Neural-network predictions (not first-principles results)

InBeKCl4 [P2_1/m] by ML-r2SCAN+rVV10 → hole density of states mass 3.53 m_e
Er3Mg14Sn2Ir [I4/mmm] by ML-r²SCAN → interband ε2 (1.25 eV) 32.9
SnMg4O5 [C2] by ML-r2SCAN+rVV10 shifted to the HSE06 gap → onset of direct absorption at 1 per μm 3.01 eV
LiNaCeS3 [C2/c] by ML-r2SCAN+rVV10 → distance to the next conduction band 0.01 eV